According to ML-r2SCAN, YLi₂O₄ (Pmna, No. 53) (temperature: 300 K) has a phonon thermal conductivity (κph) of 4 W/(m·K).
At the ML-r2SCAN+rVV10 level, Ag2InGaTe4 (I-4) (at 300 K) shows a phonon thermal conductivity (κph) of 1.5 W/(m·K).
According to ML-r2SCAN+U, LiMn2Ti2VO8 (P43212) (at 300 K) has a phonon thermal conductivity (κph) of 7 W/(m·K).
According to ML-r2SCAN+rVV10, Cu₂ZnGeTe₃S (Cm, No. 8) (temperature: 300 K) has a phonon thermal conductivity (κph) of 7 W/(m·K).